Estimates for ideal, clean interfaces

Within ML-r2SCAN+rVV10, trigonal Ag2F(01-11) covered by tetragonal MoSi2(101) is found to have a work of separation (WoS) of 2.1 J m-2. Within ML-r2SCAN+rVV10, Pnma ZrPtGe(001) on R-3m RbHoO2(10-11) (remark: this method failed a lab check: work of separation) is found to have a work of separation (WoS) of 1 J m-2. Within ML-r2SCAN+rVV10, P6/mmm TaB2(10-12) on Fddd BaAu2P4(001) (remark: this method failed a lab check: work of separation) is found to have a work of separation (WoS) of 3.1 J m-2. Within ML-r2SCAN+rVV10, R-3m Sb(0001) on Fm-3m Cs2TeBr6(111) (remark: this method failed a lab check: work of separation) is found to have a work of separation (WoS) of 0.2 J m-2.